{"compound": "rhombohedral Ga2Se3Sr6Tm", "space_group": "R-3m, rhombohedral", "method": "ML-r²SCAN+rVV10", "elastic shear modulus [GPa]": 19.4}